{"formula": "Lu2S9", "sg": "#121", "xc": "ML-r2SCAN+rVV10", "formation enthalpy [eV/atom]": -0.9}
{"formula": "In(101) on Ta3N5(011) (pseudobrookite structure)", "xc": "ML-r2SCAN+rVV10", "remark": "this method failed a lab check", "work of separation (WoS) [J/m2]": 0.8}